1. Fm-3m TbTe(100) on Pn-3m Cu2O(110): ML-r2SCAN+rVV10 (remark: this method failed a lab check) work of separation 2.13 J/m²
2. amorphous hafnium zinc oxynitride (Hf₀.₉₈Zn₀.₀₂O₀.₁₇₉N₁.₂): ML-r2SCAN+rVV10 (remark: a learned potential made the glass) density 10.42 g/cm³